Machine-learning estimates, not calculations

Within ML-predicted r2SCAN+rVV10, a B2 TiRe(110)/fcc Cu(100) stack is found to have a W<sub>sep</sub> of 4.47 J/m².
Within ML-predicted r2SCAN+rVV10, a rhombohedral HgIn(01-12)/hexagonal WC(11-20) stack is found to have a W<sub>sep</sub> of 2.31 J/m².
Within ML-predicted r2SCAN+rVV10, P63/mmc Ti2AlN(0001) on I4/mmm NbPd3(112) is found to have a W<sub>sep</sub> of 4.63 J/m².
Within ML-predicted r2SCAN+rVV10, a tetragonal Nb<sub>3</sub>B<sub>2</sub>(100)/β-Ag<sub>2</sub>MoO<sub>4</sub>(110) stack (remark: this method failed a lab check: work of separation) is found to have a W<sub>sep</sub> of 3.01 J/m².
Within ML-predicted r2SCAN+rVV10, Pm-3m Ni3Si(100) on Pbca ZnSb(100) (remark: this method failed a lab check: work of separation) is found to have a W<sub>sep</sub> of 3.11 J/m².
Within ML-predicted r2SCAN+rVV10, an orthorhombic Pb<sub>2</sub>OClF(010)/rhombohedral CuAlO<sub>2</sub>(01-12) stack is found to have a W<sub>sep</sub> of 0.62 J/m².
Within ML-predicted r2SCAN+rVV10, SrF<sub>2</sub>(111) covered by Nb(110) (remark: this method failed a lab check: a work of adhesion's change between two substrates) is found to have a W<sub>sep</sub> of 0.59 J/m².
a cubic ZrB<sub>12</sub>(111)/cubic TiW(111) [bcc (111)] stack was studied in ML-predicted r2SCAN+rVV10, where its W<sub>sep</sub> equals 5.71 J/m².
Within ML-predicted r2SCAN+rVV10, a CsCl-type TbZn(100)/orthorhombic NiSi(001) stack is found to have a W<sub>sep</sub> of 3.49 J/m².
Within ML-predicted r2SCAN+rVV10, a cubic Ca<sub>3</sub>BiN(110)/orthorhombic Sc<sub>2</sub>Te<sub>3</sub>(001) stack is found to have a W<sub>sep</sub> of 0.84 J/m².
a rock-salt TbAs(100)/hexagonal MoN(10-10) stack was studied in ML-predicted r2SCAN+rVV10, where its W<sub>sep</sub> equals 2.14 J/m².
a CsCl-type TmTl(100)/tetragonal SrHCl(001) stack was studied in ML-predicted r2SCAN+rVV10 (remark: this method failed a lab check: work of separation), where its W<sub>sep</sub> equals 0.61 J/m².
Within ML-predicted r2SCAN+rVV10, a monoclinic ZrO<sub>2</sub>(111)/cubic Ge(100) stack is found to have a W<sub>sep</sub> of 0.79 J/m².
Within ML-predicted r2SCAN+rVV10, CaTiO<sub>3</sub>(001) covered by Nb(110) (remark: this method failed a lab check: a work of adhesion's change between two substrates) is found to have a W<sub>sep</sub> of 2.06 J/m².
a perovskite CaSnO<sub>3</sub>(100)/perovskite YScO<sub>3</sub>(100) stack was studied in ML-predicted r2SCAN+rVV10, where its W<sub>sep</sub> equals 3.41 J/m².
P4/nmm SrHCl(001) on P-3m1 Sm2O2S(0001) was studied in ML-predicted r2SCAN+rVV10, where its W<sub>sep</sub> equals 0.34 J/m².
Within ML-predicted r2SCAN+rVV10, CaTe(100) (Fm-3m) on Rb2PtCl6(100) (Fm-3m) is found to have a W<sub>sep</sub> of 0.19 J/m².
Within ML-predicted r2SCAN+rVV10, an α-Pt<sub>2</sub>Si(101)/InSe(0001) [P6<sub>3</sub>/mmc] stack (remark: this method failed a lab check: work of separation) is found to have a W<sub>sep</sub> of 0.96 J/m².
Within ML-predicted r2SCAN+rVV10, Fm-3m Ni(100) on Pmn21 AgCd2GaS4(100) (remark: this method failed a lab check: work of separation) is found to have a W<sub>sep</sub> of 2.7 J/m².
an orthorhombic Ta<sub>3</sub>S<sub>2</sub>(010)/tetragonal ZrSiSe(001) stack was studied in ML-predicted r2SCAN+rVV10, where its W<sub>sep</sub> equals 0.29 J/m².
Within ML-predicted r2SCAN+rVV10, a rhombohedral B<sub>6</sub>P(10-11)/cubic BaSnO<sub>3</sub>(110) stack is found to have a W<sub>sep</sub> of 2.83 J/m².
Within ML-predicted r2SCAN+rVV10, Pm-3n V3Sb(100) on Pm-3m LaCd(100) is found to have a W<sub>sep</sub> of 2.51 J/m².
Within ML-predicted r2SCAN+rVV10, NbSi<sub>2</sub>(11−21) covered by Ce(111) (remark: this method has passed no lab check, and failed one on pairs that react) is found to have a W<sub>sep</sub> of 3.12 J/m².
Within ML-predicted r2SCAN+rVV10, a hexagonal Zn(0001)/hexagonal NbSi<sub>2</sub>(10-11) stack is found to have a W<sub>sep</sub> of 2.21 J/m².
a rhombohedral RbLaO<sub>2</sub>(10-14)/orthorhombic Sb<sub>2</sub>Se<sub>3</sub>(100) stack was studied in ML-predicted r2SCAN+rVV10, where its W<sub>sep</sub> equals 0.36 J/m².
Within ML-predicted r2SCAN+rVV10, Pm-3m Ti3AlC(111) on Pnma Ni3B(010) is found to have a W<sub>sep</sub> of 5.37 J/m².
an orthorhombic YGe(111)/tetragonal MgSiAs<sub>2</sub>(100) stack was studied in ML-predicted r2SCAN+rVV10 (remark: this method failed a lab check: work of separation), where its W<sub>sep</sub> equals 1.55 J/m².
a cubic PrB<sub>6</sub>(111)/hexagonal Tc(0001) stack was studied in ML-predicted r2SCAN+rVV10, where its W<sub>sep</sub> equals 3.14 J/m².
Within ML-predicted r2SCAN+rVV10, a hexagonal Tm(10-11)/cubic V<sub>3</sub>Sb(111) stack is found to have a W<sub>sep</sub> of 3.25 J/m².
Within ML-predicted r2SCAN+rVV10, Fm-3m CoSi2(111) on P6/mmm YB2(10-11) is found to have a W<sub>sep</sub> of 2.61 J/m².
PbF<sub>2</sub>(110) covered by Al<sub>3</sub>Sc(111) was studied in ML-predicted r2SCAN+rVV10 (remark: this method failed a lab check: a work of adhesion's change between two substrates), where its W<sub>sep</sub> equals 0.92 J/m².
a fcc Al(100)/rhombohedral InSe(0001) stack was studied in ML-predicted r2SCAN+rVV10 (remark: this method failed a lab check: work of separation), where its W<sub>sep</sub> equals 0.27 J/m².